Output of a DFT surrogate

Sr3Cu2O4 (space group C2/m) by ML-DFT (r2SCAN) -> V/N 16.9 A^3/atom
SrGaH5 (space group Pna2_1) by ML-DFT (r2SCAN) -> piezoelectric coefficient d_33 maximized over crystal orientation 12.2 pC/N
P212121 Ag2SiO3(011) on P-31m InSiTe3(0001) by ML-r2SCAN+rVV10 -> interface dipole 0.31 eV
GeInBaCl5 (space group P1) by ML-hybrid DFT (HSE06) -> predicted minimum direct band gap 3.80 eV